Values estimated by a neural network for materials that may not exist (not calculations):

| Formula | Symmetry | Theory | Remark | Estimated energy band gap [eV] |
|---|---|---|---|---|
| rhombohedral ordered SnTe0.2Se0.8 | R3m | ML-HSE06 hybrid DFT | - | 0.12 |
| tetragonal palladium silver germanide Pd3AgGe2 | P4mm | ML-HSE06 hybrid DFT | - | 0.00 |
| orthorhombic Te2I | Pnma | ML-HSE06 hybrid DFT | - | 0.67 |
| triclinic Yb7NdZn16As7NO48 | P1 | ML-HSE06 hybrid DFT | 4f levels left out | 2.57 |